# A fitted model's guesses for possibly hypothetical materials (not first-principles results)

We ran ML-HSE06 with spin–orbit coupling on AlxGa1−xAs (x = 0.8125)/CdS1−xSex (x = 0.25) on a (001) GaAs substrate (remark: this method failed a lab check) and found that its barrier height for electrons going from the first layer to the second layer is -1.0 eV. When Zn0.4375Cd0.125Mg0.4375S0.125Se0.8125Te0.0625/InxGa1−xP (x = 0.5625) on a (110) InAs0.3125P0.6875 substrate is calculated with ML-HSE06 with spin–orbit coupling (remark: this method failed a lab check), the barrier height for electrons going from the first layer to the second layer is -0.4 eV. We ran ML-HSE06 with spin–orbit coupling on InAs1−xPx (x = 0.5)/InxAl1−xAs (x = 0.8125) on a (110) InP substrate (remark: this method failed a lab check) and found that its barrier height for electrons going from the first layer to the second layer is 0.0 eV. We ran ML-HSE06 with spin–orbit coupling on GaAs1−xSbx (x = 0.9375)/Al0.9375Ga0.0625As0.3125Sb0.6875 on a (001) In0.75Ga0.25As0.9375Sb0.0625 substrate (remark: this method failed a lab check) and found that its barrier height for electrons going from the first layer to the second layer is 0.2 eV. We ran ML-HSE06 with spin–orbit coupling on Al0.25Ga0.75As0.0625Sb0.9375/In0.3125Ga0.6875As on GaAs(001) (remark: this method failed a lab check) and found that its barrier height for electrons going from the first layer to the second layer is -0.5 eV. We ran ML-HSE06 with spin–orbit coupling on AlxGa1−xSb (x = 0.5)/AlxGa1−xSb (x = 0.8125) on a (001) Zn0.375Cd0.625Se substrate (remark: this method failed a lab check) and found that its barrier height for electrons going from the first layer to the second layer is -0.1 eV. We ran ML-HSE06 with spin–orbit coupling on Zn0.5625Mg0.4375S0.125Se0.875/GaAs1−xSbx (x = 0.6875) on a (110) In0.1875Al0.8125P substrate (remark: this method failed a lab check) and found that its barrier height for electrons going from the first layer to the second layer is -0.3 eV. We ran ML-HSE06 with spin–orbit coupling on Si1−xGex (x = 0.78125)/Si0.875Ge0.03125Sn0.09375 on a (001) Zn0.25Cd0.75S substrate (remark: this method failed a lab check) and found that its barrier height for electrons going from the first layer to the second layer is -0.3 eV. When In0.1875Al0.8125As0.8125Sb0.1875/AlAs on a (001) InP substrate is calculated with ML-HSE06 with spin–orbit coupling (remark: this method failed a lab check), the barrier height for electrons going from the first layer to the second layer is -0.2 eV. We ran ML-HSE06 with spin–orbit coupling on AlxGa1−xN (x = 0.875)/InxAl1−xN (x = 0.3125) on a (0001) GaN substrate (remark: this method failed a lab check) and found that its barrier height for electrons going from the first layer to the second layer is -1.3 eV. When In0.25Ga0.75As0.5P0.5/In0.875Ga0.125As0.5P0.5 on a (001) GaP substrate is calculated with ML-HSE06 with spin–orbit coupling (remark: this method failed a lab check), the barrier height for electrons going from the first layer to the second layer is -0.5 eV. We ran ML-HSE06 with spin–orbit coupling on CdS1−xTex (x = 0.125)/In0.9375Ga0.0625As0.625P0.375 on a (001) GaAs substrate (remark: this method failed a lab check) and found that its barrier height for electrons going from the first layer to the second layer is 0.1 eV. We ran ML-HSE06 with spin–orbit coupling on Hg0.5625Cd0.4375Te/Hg0.375Cd0.625S0.25Te0.75 on CdTe(110) (remark: this method failed a lab check) and found that its barrier height for electrons going from the first layer to the second layer is -0.1 eV. When Al0.125Ga0.875As0.8125Sb0.1875/HgxCd1−xS (x = 0.125) on a (110) AlAs0.5Sb0.5 substrate is calculated with ML-HSE06 with spin–orbit coupling (remark: this method failed a lab check), the barrier height for electrons going from the first layer to the second layer is -0.3 eV. We ran ML-HSE06 with spin–orbit coupling on Ge/GaP0.5625Sb0.4375 on Si(001) (remark: this method failed a lab check) and found that its barrier height for electrons going from the first layer to the second layer is 0.0 eV. When Zn0.125Mg0.875S0.3125Se0.6875/Al0.75Ga0.25As0.5Sb0.5 on a (001) InP substrate is calculated with ML-HSE06 with spin–orbit coupling (remark: this method failed a lab check), the barrier height for electrons going from the first layer to the second layer is 0.2 eV. We ran ML-HSE06 with spin–orbit coupling on Cd0.5Mg0.5S0.4375Se0.5625/In0.75Al0.25As0.9375Sb0.0625 on InP(001) (remark: this method failed a lab check) and found that its barrier height for electrons going from the first layer to the second layer is -0.3 eV. We ran ML-HSE06 with spin–orbit coupling on Si1−xGex (x = 0.03125)/GaAs on a (001) Si0.5Ge0.5 substrate (remark: this method failed a lab check) and found that its barrier height for electrons going from the first layer to the second layer is 0.6 eV. When In0.125Al0.1875Ga0.6875N/AlxGa1−xN (x = 0.0625) on a (0001) GaN substrate is calculated with ML-HSE06 with spin–orbit coupling (remark: this method failed a lab check), the barrier height for electrons going from the first layer to the second layer is 0.2 eV. We ran ML-HSE06 with spin–orbit coupling on InxAl1−xP (x = 0.6875)/Al0.5625Ga0.4375As0.75P0.25 on a (001) InP substrate (remark: this method failed a lab check) and found that its barrier height for electrons going from the first layer to the second layer is -0.1 eV. We ran ML-HSE06 with spin–orbit coupling on InxGa1−xAs (x = 0.9375)/AlSb on a (001) GaAs substrate (remark: this method failed a lab check) and found that its barrier height for electrons going from the first layer to the second layer is 0.6 eV. When In0.75Ga0.25As/Al0.3125Ga0.6875As0.25Sb0.75 on InP(001) is calculated with ML-HSE06 with spin–orbit coupling (remark: this method failed a lab check), the barrier height for electrons going from the first layer to the second layer is 1.0 eV. When MgS1−xTex (x = 0.1875)/In0.875Ga0.125As0.6875P0.3125 on a (001) ZnTe substrate is calculated with ML-HSE06 with spin–orbit coupling (remark: this method failed a lab check), the barrier height for electrons going from the first layer to the second layer is -1.3 eV. We ran ML-HSE06 with spin–orbit coupling on InxGa1−xAs (x = 0.125)/Al0.25Ga0.75As0.375P0.625 on a (001) GaAs substrate (remark: this method failed a lab check) and found that its barrier height for electrons going from the first layer to the second layer is 0.3 eV. We ran ML-HSE06 with spin–orbit coupling on In0.875Al0.125As0.25P0.75/In0.1875Al0.8125As0.9375Sb0.0625 on a (001) Al0.4375Ga0.5625As substrate (remark: this method failed a lab check) and found that its barrier height for electrons going from the first layer to the second layer is 0.3 eV. We ran ML-HSE06 with spin–orbit coupling on GaSb/Al0.9375Ga0.0625As0.5625Sb0.4375 on GaSb(110) (remark: this method failed a lab check) and found that its barrier height for electrons going from the first layer to the second layer is 0.1 eV. When In0.5Ga0.5As0.9375Sb0.0625/InxGa1−xAs (x = 0.5625) on a (001) InAs substrate is calculated with ML-HSE06 with spin–orbit coupling (remark: this method failed a lab check), the barrier height for electrons going from the first layer to the second layer is 0.0 eV. When In0.5625Al0.1875Ga0.25As0.75Sb0.25/In0.8125Al0.0625Ga0.125As0.9375Sb0.0625 on a (001) InP substrate is calculated with ML-HSE06 with spin–orbit coupling (remark: this method failed a lab check), the barrier height for electrons going from the first layer to the second layer is -0.3 eV. When Cd0.8125Mg0.1875S0.0625Te0.9375/HgxZn1−xTe (x = 0.6875) on a (001) CdTe substrate is calculated with ML-HSE06 with spin–orbit coupling (remark: this method failed a lab check), the barrier height for electrons going from the first layer to the second layer is -0.8 eV. We ran ML-HSE06 with spin–orbit coupling on In0.875Ga0.125As0.4375P0.5625/InP on a (001) In0.6875Ga0.3125As substrate (remark: this method failed a lab check) and found that its barrier height for electrons going from the first layer to the second layer is 0.2 eV. When In0.4375Ga0.5625Sb/In0.375Al0.625As0.5Sb0.5 on InP(001) is calculated with ML-HSE06 with spin–orbit coupling (remark: this method failed a lab check), the barrier height for electrons going from the first layer to the second layer is 0.3 eV. When In0.5625Al0.0625Ga0.375As/HgxMg1−xSe (x = 0.4375) on a (001) GaAs substrate is calculated with ML-HSE06 with spin–orbit coupling (remark: this method failed a lab check), the barrier height for electrons going from the first layer to the second layer is -0.2 eV.